Approximate values from a learned model for possibly hypothetical materials (not calculations):

[ML-DD-RSH-CAM] AuAsO4 [C2/c], C on As's site (remark: further charges may be stable): transition level above valence band (0/-1) = 2.88 eV
[ML-DD-RSH-CAM] Rb3Al3Br19Cl [P1], S_Cl (remark: further charges may be stable): transition level above valence band (0/-1) = 2.71 eV